Estimated by a model fitted to DFT

Calculations on a tetragonal Mo5Ge3(110)/cubic gold(111) stack with ML-predicted r2SCAN+rVV10 yield a work of separation of 2.97 J/m². Calculations on a cubic V3Sb(110)/trigonal lithium hexafluorozirconate (10-10) stack with ML-predicted r2SCAN+rVV10 (remark: this method failed a lab check: work of separation) yield a work of separation of 0.86 J/m². Calculations on Fd-3m HfMo2(100) on I4/mmm Y2BiO2(001) with ML-predicted r2SCAN+rVV10 yield a work of separation of 3.47 J/m². Calculations on an orthorhombic tantalum monoboride (010)/tetragonal Na2HgO2(110) stack with ML-predicted r2SCAN+rVV10 (remark: this method failed a lab check: work of separation) yield a work of separation of 3.99 J/m². Calculations on a tetragonal barium calcium tungstate (001)/cubic magnesium selenide (100) stack with ML-predicted r2SCAN+rVV10 yield a work of separation of 0.83 J/m². Calculations on I4/mcm Nb5Ge3(101) on C2/m TiO(001) with ML-predicted r2SCAN+rVV10 yield a work of separation of 2.66 J/m². Calculations on Fm-3m Ca(100) on Pm-3m TiRu(110) with ML-predicted r2SCAN+rVV10 yield a work of separation of 2.16 J/m². Calculations on Fm-3m LaN(100) on R-3c Al2O3(11-23) with ML-predicted r2SCAN+rVV10 yield a work of separation of 2.2 J/m². With ML-predicted r2SCAN+rVV10, we obtain for Pm-3m RuAl(100) on Pbcn MgTe2O5(010) (remark: this method failed a lab check: work of separation) a work of separation of 1.69 J/m². Calculations on a cubic dititanium carbide (100)/cubic holmium monosulfide (100) stack with ML-predicted r2SCAN+rVV10 yield a work of separation of 1.83 J/m². With ML-predicted r2SCAN+rVV10, we obtain for a cubic rhodium silicide (100)/tetragonal zinc fluoride (101) stack (remark: this method failed a lab check: work of separation) a work of separation of 0.65 J/m². With ML-predicted r2SCAN+rVV10, we obtain for a rhombohedral aluminum fluoride (10-14)/monoclinic magnesium tungstate (010) stack a work of separation of 0.98 J/m². With ML-predicted r2SCAN+rVV10, we obtain for R-3m NaLuS2(10-14) on I41/amd In2S3(001) a work of separation of 0.95 J/m². With ML-predicted r2SCAN+rVV10, we obtain for a cubic ZrW2(110)/tetragonal Sr2ZnN2(001) stack (remark: this method failed a lab check: work of separation) a work of separation of 2.72 J/m². Calculations on a cubic aluminum(100)/tetragonal zinc germanium phosphide (110) stack with ML-predicted r2SCAN+rVV10 (remark: this method failed a lab check: work of separation) yield a work of separation of 1.28 J/m². Calculations on a cubic YbHg(110)/cubic ZrMo2(110) stack with ML-predicted r2SCAN+rVV10 yield a work of separation of 2.84 J/m².